Values estimated by a neural network.

ML-r2SCAN run on Bi3Ta on amorphous HfO2 with 4.5 O/nm² between them (remark: a learned potential made the glass) finished: unrelaxed work of separation = 2.03 J/m²
ML-r2SCAN run on a-HfSiO4/Ir3Cd interface (remark: a learned potential made the glass) finished: unrelaxed work of separation = 0.72 J/m²
ML-r2SCAN run on a-ZrO2/NiRe interface (remark: a learned potential made the glass) finished: unrelaxed work of separation = 2.26 J/m²
ML-r2SCAN run on a-HfO2/Nb3La interface (remark: a learned potential made the glass) finished: unrelaxed work of separation = 2.66 J/m²
ML-r2SCAN run on a-ZrO2/NiSi interface (remark: a learned potential made the glass) finished: unrelaxed work of separation = 1.57 J/m²
ML-r2SCAN run on crystalline Pd on amorphous HfO2 (remark: a learned potential made the glass) finished: unrelaxed work of separation = 1.11 J/m²
ML-r2SCAN run on Sc3Ga on amorphous HfO2 (remark: a learned potential made the glass) finished: unrelaxed work of separation = 3.93 J/m²
ML-r2SCAN run on crystalline Hf3WN4 on amorphous Al2O3 (remark: a learned potential made the glass) finished: unrelaxed work of separation = 1.05 J/m²
ML-r2SCAN run on crystalline NiTc on amorphous Al2O3 with 4.5 O/nm² between them (remark: a learned potential made the glass) finished: unrelaxed work of separation = 1.92 J/m²
ML-r2SCAN run on a-Al2O3/crystalline Ta3MoN4 interface (remark: a learned potential made the glass) finished: unrelaxed work of separation = 1.06 J/m²
ML-r2SCAN run on a-SiO2/AlIr interface (remark: a learned potential made the glass) finished: unrelaxed work of separation = 1.03 J/m²
ML-r2SCAN run on Ir3Ta on amorphous HfO2 with 4.5 O/nm² between them (remark: a learned potential made the glass) finished: unrelaxed work of separation = 3.33 J/m²
ML-r2SCAN run on a-ZrO2/Rh3Ta interface (remark: a learned potential made the glass) finished: unrelaxed work of separation = 2.26 J/m²
ML-r2SCAN run on a-HfO2/crystalline WZrC2 interface, with 2 interfacial O atoms per nm² (remark: a learned potential made the glass) finished: unrelaxed work of separation = 3.42 J/m²
ML-r2SCAN run on crystalline Ti3VN4 on amorphous ZrO2 (remark: a learned potential made the glass) finished: unrelaxed work of separation = 1.91 J/m²
ML-r2SCAN run on a-SiO2/WTi interface (remark: a learned potential made the glass) finished: unrelaxed work of separation = 3.00 J/m²
ML-r2SCAN run on a-Al2O3/Zn interface (remark: a learned potential made the glass) finished: unrelaxed work of separation = 0.72 J/m²
ML-r2SCAN run on crystalline VN on amorphous HfO2 (remark: a learned potential made the glass) finished: unrelaxed work of separation = 1.80 J/m²
ML-r2SCAN run on a-SiO2/crystalline W3AlN4 interface (remark: a learned potential made the glass) finished: unrelaxed work of separation = 1.06 J/m²
ML-r2SCAN run on a-Al2O3/Ni3Mn interface, with 4.5 interfacial O atoms per nm² (remark: a learned potential made the glass) finished: unrelaxed work of separation = 2.09 J/m²
ML-r2SCAN run on a-HfSiO4/SiTa interface, with 4.5 interfacial O atoms per nm² (remark: a learned potential made the glass) finished: unrelaxed work of separation = 1.62 J/m²
ML-r2SCAN run on crystalline Pd3V on amorphous ZrO2 with 4.5 O/nm² between them (remark: a learned potential made the glass) finished: unrelaxed work of separation = 2.95 J/m²
ML-r2SCAN run on a-SiO2/OsIr interface (remark: a learned potential made the glass) finished: unrelaxed work of separation = 0.69 J/m²
ML-r2SCAN run on a-ZrO2/Cd3Hf interface (remark: a learned potential made the glass) finished: unrelaxed work of separation = 1.55 J/m²